At the ML-r2SCAN level, Cr7Ni28Ag3Pt2Au3 [No. 229] shows an E_f of 0.05 eV per atom.

At the ML-r2SCAN+rVV10 level, amorphous Te46Al45Ti9 oxide (remark: a learned potential made the glass) shows an E of 73 GPa.

According to ML-HSE06+D3, Ga4Se3O [P-6m2] has an estimated band gap Eg of 1.65 eV.

At the ML-r2SCAN level, Mn3Cu4 [No. 187] shows an intraband plasma frequency of 3.82 eV.

According to ML-HSE06 with spin–orbit coupling, the Ga0.5625In0.4375As/In0.25Al0.75As0.75Sb0.25 heterojunction on a (001) InP substrate (remark: this method failed a lab check) has a conduction band offset ΔEc (positive if lower in In0.4375Ga0.5625As) of 0.89 eV.

According to ML-HSE06, Rb2KBiO3 [No. 62] has an estimated band gap Eg of 4.14 eV.

At the ML-r2SCAN+rVV10 level, a Ca(001)/NaCl(110) stack (remark: this method failed a lab check) shows an ideal work of separation (W_sep) of 0.44 J m-2.

According to ML-r2SCAN, KSrMnRuO6 [F-43m] has an estimated band gap Eg of 0.04 eV.